Approximate values from a learned model for known or invented materials (not calculations)

## La2Ag2Si3 [Cmcm]
ML-DFT-r2SCAN results
solar-weighted absorptance of an optically thick sample: 49.0 %